Gd₂In₅Si₂Sb₄N₄ [Pm, #6] was studied in ML-r2SCAN meta-GGA, where its d ln M/d ln V equals 0.0. the La₂Ni₃/InAs (001) interface was studied in ML-r2SCAN with HSE06 band edges (remark: this method failed a lab check), where its Schottky barrier height for holes equals 0.9 eV. P on Al's site in Al2AsP [R3m] was studied in ML-HSE06 hybrid DFT (remark: further charges may be stable), where its (+1/0) level's depth below the conduction band minimum equals 0.7 eV. Ir₃Al [Pmmm, #47] was studied in ML-r2SCAN meta-GGA, where its largest intraband plasma frequency equals 6.0 eV. Ti₄As₃ [I4̄3d, #220] was studied in ML-r2SCAN meta-GGA, where its specific heat capacity at constant volume c_V (T = 298 K) equals 0.38 J/(g K). Within ML-r2SCAN+rVV10, La₅Th₅Sn₂Te₁₀ [Cm, #8] is found to have a Fermi-level DOS including spin-orbit effects of 0.54 per eV per atom. Within ML-r2SCAN meta-GGA, Cu₄Ge₅Pd₁₅Se₃₂ [P4mm, #99] is found to have a largest intraband plasma frequency of 2.1 eV. Within ML-r2SCAN meta-GGA, Mg₂Zn₃InPt₆ [R3̄m, #166] is found to have a position of the reflectivity dip of 543 nm. Ba₄Se₃S [R3̄m, #166] was studied in ML-r2SCAN+rVV10, where its predicted slope of the minimum direct gap vs. ln(V/V_0) equals 1.9 eV. Within ML-r2SCAN meta-GGA, Rb4Na2Sn3S9 [C2/m] is found to have an energy of the next conduction band above the lowest one of 0.5 eV. ScPt₆Cr [P4/mmm, #123] was studied in ML-r2SCAN meta-GGA, where its imaginary part of the interband dielectric function at 1.25 eV equals 35. Within ML-HSE06+SOC, the In₀.₃₇₅Al₀.₆₂₅Sb/In₀.₅Ga₀.₅Sb interface, (001) orientation, at the in-plane lattice constant of InAs is found to have a predicted E_g(second layer) of 0.32 eV.